{"formula": "amorphous Hf88Al12 oxynitride with 46% N", "xc": "ML-r2SCAN+rVV10", "remark": "a learned potential made the glass", "per-atom formation energy [eV per atom]": -2.7}
{"formula": "HgZn3Se4", "sg": "I-42m", "case": "at 300 K", "xc": "ML-r2SCAN", "lattice thermal conductivity κl in the absence of isotopic disorder [W/m-K]": 2.8}